## LiSmCoMoO6 in P2_1, (30-1) face
ML-r2SCAN+U+rVV10 results
remark: 4f levels left out
ionization energy: 5.93 eV